Properties predicted by machine learning for possibly hypothetical materials:

We ran ML-RPBE on the (210) surface of TcAs (space group P213) and found that its ΔE_CO* (RPBE) is -1.70 eV.
When TmYO3(100) surface (space group Pnma) is calculated with an ML model of the study of adsorption in HSE06 (starting from r2SCAN's structures), the E_ads(H) from HSE06 is 0.48 eV.
We ran ML-RPBE on Cu12Zn3YGe8(010) surface (space group Pmm2) and found that its ΔE_CO* (RPBE) is -0.61 eV.
We ran an ML model of the study of adsorption in HSE06+D4 (starting from r2SCAN's structures) on the (110) surface of MgZnIn14 (space group P4/mmm) and found that its adsorption energy of nitrogen from HSE06 with the D4 dispersion correction is 0.87 eV.
When the (001) surface of Zr2Fe7 (space group Fmmm) is calculated with ML-RPBE, the E_ads(H) from RPBE is -0.70 eV.
When the (0001) surface of LiZrLaTaC2S2 (space group R3m) is calculated with an ML model of the study of adsorption in HSE06+D4 (starting from r2SCAN's structures), the adsorption energy of hydrogen from HSE06 with the D4 dispersion correction is 0.46 eV.
When Mo2Sr3O9(11-20) surface (space group R-3c) is calculated with an ML model of the study of adsorption in HSE06+D4 (starting from r2SCAN's structures), the ΔE_ads(OH) at the HSE06-D4 level is 1.68 eV.
We ran an ML model of the study of adsorption in HSE06+D4 (starting from r2SCAN's structures) on Ca2Ti(001) surface (space group C2/m) and found that its adsorption energy of hydrogen from HSE06 with the D4 dispersion correction is -0.89 eV.
When the (100) surface of Pr2Pt2Al (space group C2/c) is calculated with ML-RPBE, the E_ads(H) from RPBE is -0.41 eV.
We ran ML-r2SCAN on CuCo9Al8Ta14(010) surface (space group Imm2) and found that its ΔE_C* (r2SCAN) is 0.91 eV.
We ran an ML model of the study of adsorption in HSE06 (starting from r2SCAN+rVV10's structures) on Zn2MgSe3(100) surface (space group P213) and found that its E_ads(S) from HSE06 is 0.82 eV.
When Fe4Ni2B3Ir18(100) surface (space group I-4m2) is calculated with ML-r2SCAN, the ΔE_S* (r2SCAN) is -2.53 eV.
We ran ML-RPBE on IrSrO3(100) surface (space group C2/m) and found that its E_ads(Cl) from RPBE is -1.28 eV.
When the (112) surface of GaGe5Si (space group P4/mmm) is calculated with ML-RPBE, the E_ads(C) from RPBE is 3.30 eV.
We ran ML-RPBE on Sr4CoNiAsIr4(100) surface (space group P21) and found that its E_ads(O) from RPBE is -0.79 eV.
When Sc3Si(120) surface (space group P42/n) is calculated with ML-RPBE, the E_ads(N) from RPBE is -3.08 eV.
We ran ML-r2SCAN on the (0001) surface of Pd3Tl2TeS (space group R3m) and found that its ΔE_S* (r2SCAN) is 0.04 eV.
When Rh3MnGe2(010) surface (space group Pnma) is calculated with ML-r2SCAN, the ΔE_S* (r2SCAN) is -1.65 eV.
When Ag2CaLa(001) surface (space group Pmma) is calculated with ML-RPBE, the ΔE_CO* (RPBE) is -1.07 eV.
When InIr2Zr2(010) surface (space group Cmmm) is calculated with ML-RPBE, the E_ads(H) from RPBE is -0.54 eV.
We ran ML-RPBE on Co6Ca2SrC6(0001) surface (space group P-3m1) and found that its E_ads(O) from RPBE is -1.08 eV.
When a (011)-oriented surface of jimboite (manganese orthoborate) is calculated with ML-RPBE, the E_ads(O) from RPBE is 1.32 eV.
When Ru3TaB4(111) surface (space group Pmm2) is calculated with ML-RPBE, the E_ads(H) from RPBE is -0.32 eV.
When Ga2Pt2Mg(11-20) surface (space group P-3m1) is calculated with an ML model of the study of adsorption in HSE06 (starting from r2SCAN's structures), the OH adsorption energy (HSE06) is -0.61 eV.